Surrogate-model predictions

With ML-estimated HSE06, we obtain for the Al_C-H_i complex in 4H-SiC (P63mc) (remark: shallow levels aren't counted) a (0/-2) level measured from the valence band maximum of 2.77 eV.